Properties predicted by machine learning:

1. Rh(111) on W5Si3(101) (W5Si3 structure): ML-r2SCAN+rVV10 (remark: this method failed a lab check) ideal work of separation (W$_{sep}$) 5.04 J/m^2
2. Pd (001) bonded to Al$_2$SiO$_5$ (001): ML-r2SCAN+rVV10 (remark: this method failed a lab check) ideal work of separation (W$_{sep}$) 1.04 J/m^2
3. W(110) on CaCO3(10−14) (calcite structure): ML-r2SCAN+rVV10 (remark: this method failed a lab check) ideal work of separation (W$_{sep}$) 0.85 J/m^2
4. Pb(001) on Ta-ended Ta2N(0001) (ε-Fe2N structure): ML-r2SCAN+rVV10 (remark: this method failed a lab check) ideal work of separation (W$_{sep}$) 2.61 J/m^2
5. Zn (0001) bonded to Mg-terminated MgB$_2$ (0001): ML-r2SCAN+rVV10 (remark: this method failed a lab check) ideal work of separation (W$_{sep}$) 1.74 J/m^2
6. Co (0001) bonded to HfSi (111): ML-r2SCAN+rVV10 (remark: this method failed a lab check) ideal work of separation (W$_{sep}$) 3.73 J/m^2
7. Pb (001) bonded to TaC (001): ML-r2SCAN+rVV10 (remark: this method failed a lab check) ideal work of separation (W$_{sep}$) 0.95 J/m^2
8. Cu3Au(111) on Ca-ended CaSnO3(010) (orthorhombic perovskite structure): ML-r2SCAN+rVV10 (remark: this method failed a lab check) ideal work of separation (W$_{sep}$) 0.93 J/m^2
9. Ca (111) bonded to NaF (110): ML-r2SCAN+rVV10 (remark: this method failed a lab check) ideal work of separation (W$_{sep}$) 0.75 J/m^2
10. Ta (110) bonded to Ta-terminated ε-TaN-structured TaN (0001): ML-r2SCAN+rVV10 (remark: this method failed a lab check) ideal work of separation (W$_{sep}$) 6.01 J/m^2
11. Os (0001) bonded to C-terminated MoC (0001): ML-r2SCAN+rVV10 (remark: this method failed a lab check) ideal work of separation (W$_{sep}$) 6.43 J/m^2
12. Ta (110) bonded to Mo-terminated MoC (0001): ML-r2SCAN+rVV10 (remark: this method failed a lab check) ideal work of separation (W$_{sep}$) 5.33 J/m^2
13. CoAl (110) bonded to La$_2$SiO$_5$ (−101): ML-r2SCAN+rVV10 (remark: this method failed a lab check) ideal work of separation (W$_{sep}$) 1.09 J/m^2
14. Pb (001) bonded to CeO$_2$ (111): ML-r2SCAN+rVV10 (remark: this method failed a lab check) ideal work of separation (W$_{sep}$) 0.60 J/m^2
15. CoAl (110) bonded to TiO2-terminated BaTiO$_3$ (001): ML-r2SCAN+rVV10 (remark: this method failed a lab check) ideal work of separation (W$_{sep}$) 1.71 J/m^2
16. Au (111) bonded to MgF$_2$ (100): ML-r2SCAN+rVV10 (remark: this method failed a lab check) ideal work of separation (W$_{sep}$) 0.29 J/m^2
17. Tl (0001) bonded to Ni$_2$Si (210): ML-r2SCAN+rVV10 (remark: this method failed a lab check) ideal work of separation (W$_{sep}$) 1.64 J/m^2
18. Tl (0001) bonded to NiGe (210): ML-r2SCAN+rVV10 (remark: this method failed a lab check) ideal work of separation (W$_{sep}$) 1.33 J/m^2
19. Hf (0001) bonded to WSi$_2$ (001): ML-r2SCAN+rVV10 (remark: this method failed a lab check) ideal work of separation (W$_{sep}$) 4.43 J/m^2
20. Cu$_3$Au (111) bonded to LiAlO$_2$ (100): ML-r2SCAN+rVV10 (remark: this method failed a lab check) ideal work of separation (W$_{sep}$) 0.54 J/m^2
21. In (101) bonded to Pt$_2$Si (112): ML-r2SCAN+rVV10 (remark: this method failed a lab check) ideal work of separation (W$_{sep}$) 2.07 J/m^2
22. Ti (0001) bonded to IrO$_2$ (101): ML-r2SCAN+rVV10 (remark: this method failed a lab check) ideal work of separation (W$_{sep}$) 6.29 J/m^2
23. Sb(0001) on Li2CO3(001) (zabuyelite structure): ML-r2SCAN+rVV10 (remark: this method failed a lab check) ideal work of separation (W$_{sep}$) 0.21 J/m^2
24. TiN (001) bonded to MgSiN$_2$ (100): ML-r2SCAN+rVV10 (remark: this method failed a lab check) ideal work of separation (W$_{sep}$) 1.60 J/m^2